Surrogate-model predictions

Calculations on t-HfO2(101) with a hexagonal Zr(10-10) overlayer with ML-r²SCAN+rVV10 (remark: this method failed a lab check: work of separation) yield a work of interfacial separation of 1.99 J/m2.

Calculations on rhombohedral MoB2(10-14) with an orthorhombic CaAg(010) overlayer with ML-r²SCAN+rVV10 yield a work of interfacial separation of 2.01 J/m2.

With ML-r²SCAN+rVV10, we obtain for rhombohedral InBO3(10-11) with a body-centered cubic W(110) overlayer (remark: this method failed a lab check: work of separation) a work of interfacial separation of 1.61 J/m2.

Calculations on Pm-3m FeNi3(110) on P6/mmm MgB2(10-10) with ML-r²SCAN+rVV10 yield a work of interfacial separation of 5.87 J/m2.

Calculations on Imm2 Cu2GeTe3(010) on I-42m Ag2BaGeS4(110) with ML-r²SCAN+rVV10 (remark: this method failed a lab check: work of separation) yield a work of interfacial separation of 0.61 J/m2.

With ML-r²SCAN+rVV10, we obtain for D019 Ti3Al(10-10) with a cubic AuZn(110) overlayer a work of interfacial separation of 3.34 J/m2.

Calculations on body-centered tetragonal Pa(110) with a hexagonal Tb(0001) overlayer with ML-r²SCAN+rVV10 yield a work of interfacial separation of 3.07 J/m2.

With ML-r²SCAN+rVV10, we obtain for P6/mmm AlB2(10-11) on R-3m NaInSe2(10-14) (remark: this method failed a lab check: work of separation) a work of interfacial separation of 0.79 J/m2.

With ML-r²SCAN+rVV10, we obtain for L12 TmIn3(110) with an orthorhombic RuB2(001) overlayer a work of interfacial separation of 3.31 J/m2.

Calculations on Pm-3m HoTl(100) on Pm-3m TiRe(111) with ML-r²SCAN+rVV10 yield a work of interfacial separation of 3.89 J/m2.

Calculations on cubic OsSi(100) with a tetragonal LiOH(001) overlayer with ML-r²SCAN+rVV10 yield a work of interfacial separation of 0.88 J/m2.

Calculations on rhombohedral BaSnF6(01-12) with a cubic TiC(100) overlayer with ML-r²SCAN+rVV10 (remark: this method failed a lab check: work of separation) yield a work of interfacial separation of 0.73 J/m2.

Calculations on MoB(112) covered by Ni(001) with ML-r²SCAN+rVV10 (remark: this method has passed no lab check, and failed one on pairs that react) yield a work of separation (WoS) of 4.69 J/m2.

Calculations on Pm-3m Ni3Si(111) on P4/mmm FeNi(100) with ML-r²SCAN+rVV10 yield a work of interfacial separation of 3.96 J/m2.

With ML-r²SCAN+rVV10, we obtain for cubic NaCl(100) with a body-centered cubic Mo(110) overlayer (remark: this method failed a lab check: work of separation) a work of interfacial separation of 0.43 J/m2.

Calculations on Pm-3n W(100) on C2/m Sr2Ru3O10(10-1) with ML-r²SCAN+rVV10 yield a work of interfacial separation of 4.83 J/m2.

Calculations on orthorhombic LaYO3(100) with a cubic CoAl(100) overlayer with ML-r²SCAN+rVV10 (remark: this method failed a lab check: work of separation) yield a work of interfacial separation of 2.35 J/m2.

Calculations on tetragonal LaOF(100) with a double perovskite Ca3WO6(001) overlayer with ML-r²SCAN+rVV10 yield a work of interfacial separation of 1.11 J/m2.

With ML-r²SCAN+rVV10, we obtain for Fm-3m Rh2P(110) on Pm-3m NbO(100) a work of interfacial separation of 3.6 J/m2.

With ML-r²SCAN+rVV10, we obtain for cubic BP(110) with a face-centered cubic Al(100) overlayer (remark: this method failed a lab check: work of separation) a work of interfacial separation of 1.83 J/m2.

Calculations on chalcopyrite CuInTe2(110) with a NaCl-type InTe(110) overlayer with ML-r²SCAN+rVV10 (remark: this method failed a lab check: work of separation) yield a work of interfacial separation of 0.66 J/m2.

With ML-r²SCAN+rVV10, we obtain for tetragonal CuInS2(101) with a ζ-Fe2N-type V2C(010) overlayer (remark: this method failed a lab check: work of separation) a work of interfacial separation of 2.66 J/m2.

With ML-r²SCAN+rVV10, we obtain for cubic Rb2O(111) with a rhombohedral Sb2Te2Se(0001) overlayer a work of interfacial separation of 0.34 J/m2.

With ML-r²SCAN+rVV10, we obtain for B3 AlSb(100) with a cubic RuSe2(100) overlayer a work of interfacial separation of 1.72 J/m2.